Machine-learning estimates, not calculations

| compound | symmetry | system | theory | migration barrier [eV] |
|---|---|---|---|---|
| 4H-SiC | P63mc, #186 | interstitial P (P_i) diffusion, charge state +1 | estimated r²SCAN | 1.54 |